Estimates, from a fitted model

# ML-estimated polycrystalline Young's modulus [GPa]; ML-estimated average volume per atom [Å³]; ML-estimated highest zone-center phonon frequency [cm⁻¹]
Nb4.85Co8.15 = 250 13.14 333
Ba0.92Ni4Sb8.96Sn3.04 = 110 23.4 211
Lu4B4Se3 = 180 16.18 685
La4Mn1.8Co0.2In0.94Ge4 = 90 23.7 249
Gd2Yb2Lu2Ge6O21 = 160 13.22 905
Ge2SN2 = 120 16.04 813
Ti6Nb7Cr4N3 = 250 14.33 609
Sm4Se3N2 = 90 23.8 422
GdF2 (Fm-3m) = 90 14.98 333
TiMnGe (Pnma) = 200 14.72 327
Nb5TiC6 = 500 10.88 672
La14Te5 = 63 32.8 128
K5GaO4 = 40 19.06 562
RbErGa4 = 68 24.2 234
RhCoBi = 110 16.19 224
Ti0.22V0.78C = 470 9.48 715